Surrogate-model predictions

Q: What does ML-estimated HSE06 give for Mn migration by the vacancy mechanism in SiC in P63mc (4H, on Si's site, paired with a vacancy of Si, charge +1)?
A: The migration barrier is 5.51 eV.